Estimates, from a fitted model

ML-estimated volume modulus [gigapascals]:
C$_{2}$CdK$_{2}$O$_{6}$ | 52
Be$_{3}$Rb$_{3}$Sb$_{7}$Sr$_{6}$ | 28.3
BaF$_{7}$KMg$_{2}$ | 60
Ba$_{3}$O$_{15}$Si$_{2}$Tb$_{2}$V$_{2}$ | 84
CIn (space group P6$_{3}$mc, no. 186) | 106
Co$_{2}$O$_{3}$ | 236
GaCuO$_{0.12}$S$_{1.88}$ | 95
FeGeH$_{6}$S$_{7}$Sn | 23.8